Learned estimates of DFT results for real and hypothetical materials (not first-principles results):

When Ag4Pd2O (space group P4/nmm) is calculated with ML-PBEsol, the room-temperature resistivity is 9.8 uOhm cm.
When Np2Ru3Sb (space group P-3m1) is calculated with ML-r2SCAN, the modulus of rigidity is 45.1 GPa.
We ran ML-HSE06 on Rb4Ca3In4PbBr24 (space group P21) and found that its estimated bandgap energy is 4.09 eV.
When Tl2Pt(CN)4 (space group P21/c) is calculated with ML-r2SCAN, the formation energy per atom is 0.12 eV atom⁻¹.
We ran ML-r2SCAN on K2Np2Tl4Cu6SnS12 (space group Cm) and found that its static k value is 20.9.
We ran ML-r2SCAN+rVV10 with HSE06 band edges on the Cu2SiSe3(010)/MgO(100) interface and found that its valence band offset of Cu2SiSe3 with respect to MgO is 1.90 eV.
We ran an ML model of the study of adsorption in HSE06+D4 (starting from r2SCAN+rVV10's structures) on a (103)-oriented surface of AgCdInS3 (space group I-42d) and found that its adsorption energy of oxygen from HSE06 with the D4 dispersion correction is 2.23 eV.
We ran ML-HSE06 with spin–orbit coupling on the In0.125Al0.125Ga0.75As0.125P0.875–In0.4375Ga0.5625As0.8125P0.1875 heterointerface, strained to GaAs (001) (remark: this method failed a lab check) and found that its conduction band offset of In0.4375Ga0.5625As0.8125P0.1875 with respect to In0.125Al0.125Ga0.75As0.125P0.875 is -0.42 eV.
When a (11-20)-oriented surface of MgZnSe2 (space group P3m1) (from the bulk band edges) is calculated with ML-HSE06, the ionization potential is 6.43 eV.
When C20H28CuNa2O26 (space group C2/m) is calculated with ML-HSE06, the estimated bandgap energy is 3.60 eV.
When MgNiZrO4 (space group P21/c) is calculated with ML-r2SCAN+U, the m_h* is 3.5 mₑ.
When the PtBi2/Si(100) metal-semiconductor junction, with interfacial As is calculated with ML-r2SCAN with HSE06 band edges (remark: this method failed a lab check), the electron injection barrier is 0.52 eV.